Output of a DFT surrogate for possibly hypothetical materials (not first-principles results)

Crystal, Symmetry, Method, Remark, ω_max(Γ) [cm-1]
SrLaMgNbO6, Pmn2_1, ML-r2SCAN meta-GGA, without LO-TO splitting, 785
FrCuNpTe3, Cmcm, ML-r2SCAN meta-GGA, without LO-TO splitting, 172
Sr2Zr3O6(O2), P2_1/m, ML-r2SCAN0, without LO-TO splitting, 727
Sc(H2PO4)3 (scandium dihydrogen phosphate), R3c, ML-r2SCAN meta-GGA, without LO-TO splitting, 3582
NbRhZn, Amm2, ML-r2SCAN meta-GGA, without LO-TO splitting, 265
KYMg4Se4S2, P-3m1, ML-r2SCAN meta-GGA, without LO-TO splitting, 369
RhIrSb2Se2, P2_1, ML-r2SCAN+rVV10, without LO-TO splitting, 263
C20H20CdN2O8, P-1, ML-r2SCAN+rVV10, without LO-TO splitting, 3433
Ti4PdAl, P1, ML-r2SCAN meta-GGA, without LO-TO splitting, 337
SrAuZn, C2/m, ML-r2SCAN meta-GGA, without LO-TO splitting, 159
ZnAlPSe, Pmn2_1, ML-HSEsol, without LO-TO splitting, 445
RbMoF4, P21/c, ML-r2SCAN+U, without LO-TO splitting, 578